Output of a DFT surrogate (not calculations):

Ba3 F1 Nd1 S4 [I4/mcm] by ML-G0W0 with spin-orbit coupling (remark: 4f levels left out) -> predicted energy gap 3.45 eV
aluminium difluoride (AlF2) [Pbcn], (110) facet by ML-r2SCAN meta-GGA -> IP 5.47 eV
Hf3 N4 Sc1 [P4/nmm], neutral nitrogen-site vacancy, N-rich conditions by ML-r2SCAN meta-GGA -> formation energy E_f 3.57 eV
alpha-aluminium, dilute Ge impurity by ML-r2SCAN meta-GGA -> solution energy relative to the elemental solute 0.68 eV
Be1 S4 Y2 [P-42m] by ML-r2SCAN+rVV10 -> predicted energy gap 1.16 eV
Co2 Mg1 Mn2 O8 [Imm2] by ML-r2SCAN+U -> electron band mass 1.82 m_0
Al1 Bi1 O6 W1 [P31c] by ML-r2SCAN meta-GGA (remark: without LO-TO splitting) -> highest optical phonon frequency at Γ 875 1/cm
Mo2 Ni8 Pd1 [C2/m], neutral nickel-site vacancy, Ni-rich conditions by ML-r2SCAN meta-GGA -> formation energy E_f 1.56 eV
Fm-3m TaN(100) on Fm-3m PbF2(111), fit 3 by ML-r2SCAN+rVV10 with HSE06 band edges (remark: this method failed a lab check) -> electron barrier height 1.08 eV
Ca7 O32 Ra1 Zr12 [Cm] by ML-GGA-PBEsol -> shear modulus 44.8 GPa
CsKF2 [Pnma], (011) surface by ML-r2SCAN meta-GGA -> IP 5.47 eV
BaZn(BO3)F [P-6], V on B's site by ML-r2SCAN with HSE06 band edges (remark: further charges may be stable) -> charge-state transition level (1−/0) referenced to the VBM 4.62 eV